Estimates from a network trained on simulations for possibly hypothetical materials (not first-principles results).

compound & method & remark & reversible work per unit area to separate the interface into two free surfaces [J/m²] \\
\hline
Cu(001) on top of CdF2(111) & ML-r²SCAN+rVV10 & this method failed a lab check & 0.85 \\
RuAl(110) on Ti2N(110) (anti-rutile structure) & ML-r²SCAN+rVV10 & this method failed a lab check & 3.69 \\